Ag2HgSnTe3S (space group Cm, No. 8), V_{Ag} by ML-DFT-HSE06 (remark: further charges may be stable) => ε(0/1-) − Ev 0.03 eV
Rb2Ag4Te3O12 (space group Pc, No. 7), V_{O} by ML-r2SCAN with HSE06 band edges (remark: further charges may be stable) => ε(0/1-) − Ev 1.44 eV